Recall that the ML-estimated melting temperature of CaRh3 is 1252 K.